Estimates from a network trained on simulations for possibly hypothetical materials (not calculations):

Task: estimate the ML-r2SCAN meta-GGA result for Sr5Ca10Ru3Rh6 (space group P-1).
Answer: interband part of Im ε(ω) at a photon energy of 3 eV 9.7

Task: estimate the ML-r2SCAN meta-GGA result for FeCu$_3$AgPt$_4$ (space group I4mm).
Answer: interband part of Im ε(ω) at a photon energy of 3 eV 12.6

Task: estimate the ML-r2SCAN meta-GGA result for Ir2Sn (space group Immm).
Answer: interband part of Im ε(ω) at a photon energy of 3 eV 15.9

Task: estimate the ML-r2SCAN+rVV10 result for La$_4$C$_2$Cl$_5$ (space group Immm).
Answer: interband part of Im ε(ω) at a photon energy of 3 eV 3.75

Task: estimate the ML-r2SCAN meta-GGA result for Y2AuIn (space group P21/m).
Answer: interband part of Im ε(ω) at a photon energy of 3 eV 7.13

Task: estimate the ML-r2SCAN meta-GGA result for MoRuB4 (space group Pmma).
Answer: interband part of Im ε(ω) at a photon energy of 3 eV 17.2

Task: estimate the ML-r2SCAN meta-GGA result for LaCoRh$_6$ (space group P4/mmm).
Answer: interband part of Im ε(ω) at a photon energy of 3 eV 16.4

Q: What does ML-r2SCAN meta-GGA give for Au$_3$CaSb (space group P2$_1$/m)?
A: The interband part of Im ε(ω) at a photon energy of 3 eV is 10.6.

Task: estimate the ML-r2SCAN meta-GGA result for V4Al (space group I4/m).
Answer: interband part of Im ε(ω) at a photon energy of 3 eV 21.4

Task: estimate the ML-r2SCAN meta-GGA result for Ca2IrPd3Sb4 (space group Cmcm).
Answer: interband part of Im ε(ω) at a photon energy of 3 eV 8.4

Task: estimate the ML-r2SCAN meta-GGA result for PaSr5Pd4 (space group C2/m).
Answer: interband part of Im ε(ω) at a photon energy of 3 eV 6.62

Task: estimate the ML-r2SCAN meta-GGA result for La$_4$CoIn (space group C2/m).
Answer: interband part of Im ε(ω) at a photon energy of 3 eV 12.7

Q: What does ML-r2SCAN meta-GGA give for LaRh8Ni4 (space group I4/mmm)?
A: The interband part of Im ε(ω) at a photon energy of 3 eV is 16.5.

Q: What does ML-r2SCAN meta-GGA give for RuPdAl$_2$ (space group P4bm)?
A: The interband part of Im ε(ω) at a photon energy of 3 eV is 10.1.

Q: What does ML-r2SCAN+rVV10 give for Ag$_2$HgSnSe$_4$ (space group Cm)?
A: The interband part of Im ε(ω) at a photon energy of 3 eV is 5.24.

Q: What does ML-r2SCAN meta-GGA give for Ti$_5$V$_4$Rh$_2$ (space group C2/m)?
A: The interband part of Im ε(ω) at a photon energy of 3 eV is 20.3.